ML-r²SCAN+rVV10 with HSE06 band edges predicts that Fm-3m TiN(100) on Cm ScAl3N4(010) [wurtzite (11-20)] (remark: this method failed a lab check) has an electron barrier height of 2.01 eV.

ML-r²SCAN+rVV10 with HSE06 band edges predicts that MoTe2(001) [P21/m] on an AlTaO4(010) [Pbcn] substrate (remark: this method failed a lab check) has an electron barrier height of 2.53 eV.

ML-r²SCAN+rVV10 with HSE06 band edges predicts that P42/mnm CoGa3(111) on Fd-3m MgAl2O4(111), fit 3 (remark: this method failed a lab check) has an electron barrier height of 3.18 eV.

ML-r²SCAN+rVV10 with HSE06 band edges predicts that Cr3C(010) [Pnma] on a Ge2Sb2Te5(0001) [P-3m1] substrate (remark: this method failed a lab check) has an electron barrier height of 0.02 eV.

ML-r²SCAN+rVV10 with HSE06 band edges gives Im-3m Nb(100) on C2/m MnPS3(001) (remark: this method failed a lab check) an electron barrier height of 1.40 eV.

ML-r²SCAN+rVV10 with HSE06 band edges gives Pnma PtSi(011) on C2/m Al2O3(100) (remark: this method failed a lab check) an electron barrier height of 2.40 eV.

ML-r²SCAN+rVV10 with HSE06 band edges predicts that Au(111) [Fm-3m] on a Ba2PdF6(100) [Cmce] substrate (remark: this method failed a lab check) has an electron barrier height of 1.27 eV.

ML-r²SCAN+rVV10 with HSE06 band edges gives Ag(110) [Fm-3m] on a Ca3SiO(100) [Pnma] substrate (remark: this method failed a lab check) an electron barrier height of 0.75 eV.